# Surrogate-model predictions for materials that may not exist

F-terminated diamond(111) with a Mo2N overlayer / ML-r2SCAN with HSE06 band edges (remark: this method failed a lab check) / electron Schottky barrier 0.90 eV
La2Sn5 on 4H-SiC(000-1) / ML-r2SCAN with HSE06 band edges (remark: this method failed a lab check) / electron Schottky barrier 2.44 eV
3C-SiC(110) with a Mo2B overlayer / ML-r2SCAN with HSE06 band edges (remark: this method failed a lab check) / electron Schottky barrier 0.52 eV
IrO2 on N-terminated diamond(111) / ML-r2SCAN with HSE06 band edges (remark: this method failed a lab check) / electron Schottky barrier 2.93 eV
InAlP2(110) with a ReSi overlayer / ML-r2SCAN with HSE06 band edges (remark: this method failed a lab check) / electron Schottky barrier 1.02 eV
SiGe(001) with a TaNi2Ga overlayer / ML-r2SCAN with HSE06 band edges (remark: this method failed a lab check) / electron Schottky barrier 0.63 eV
SiGe(110) with a Nb3Pt overlayer / ML-r2SCAN with HSE06 band edges (remark: this method failed a lab check) / electron Schottky barrier 0.61 eV
Hf5Ga3 on Si(111), with segregated Al / ML-r2SCAN with HSE06 band edges (remark: this method failed a lab check) / electron Schottky barrier 0.40 eV
H-terminated diamond(110) with a MgAu overlayer / ML-r2SCAN with HSE06 band edges (remark: this method failed a lab check) / electron Schottky barrier 4.86 eV
6H-SiC(0001) with a Nb3Te overlayer / ML-r2SCAN with HSE06 band edges (remark: this method failed a lab check) / electron Schottky barrier 0.73 eV
β-Ga2O3(100) with an ErGa2 overlayer / ML-r2SCAN with HSE06 band edges (remark: this method failed a lab check; 4f levels left out) / electron Schottky barrier -0.01 eV
Si(001) with a LaPt5 overlayer, with La segregated at the interface / ML-r2SCAN with HSE06 band edges (remark: this method failed a lab check) / electron Schottky barrier 0.51 eV